Estimates, from a fitted model

Table. ML-estimated nanoindentation hardness [HV].
Au3SrB, 350
Bi5Dy, 80
PtNiSn, 381
KC0.4N0.6, 96
Cu0.03Hg1.164As0.776Te2.94, 88
Mn6Ta7 (R-3m, no. 166), 1137
Zr0.85Ti1.15O4, 953
CsRb(AsTe4)2, 86
Nb1.39Cr1.61, 742
CuInSrSe3 (Pnma, no. 62), 192
AuOTe, 220
Ge5V6, 679
TlKTe (Cmc2_1, no. 36), 65
CdRu (Pm-3m), 204
Co3Lu2Te4H7, 336
Nb3.3Ge0.7, 876